Machine-learning estimates, not calculations

monoclinic zirconia, fluorine in an interstitial position next to carbon in an interstitial position | surrogate HSE06 (remark: shallow levels aren't counted) | (-/3-) charge transition level above the VBM 3.87 eV
monoclinic hafnium oxide, hydrogen in an interstitial position next to a carbon-for-hafnium substitution | estimated HSE06 (remark: shallow levels aren't counted) | (3+/2+) charge transition level above the VBM 0.23 eV
4H-silicon carbide, silicon-on-carbon antisite next to a silver-for-silicon substitution | ML-predicted HSE06 | E_bind for (Ag_{Si}-Si_{C})[-] formed from Ag_{Si}[-] + Si_{C}[0] (positive = bound) 1.24 eV